ZrO(SeO4) (C2/c, No. 15)
functional: ML-HSE
estimated band gap: 4.77 eV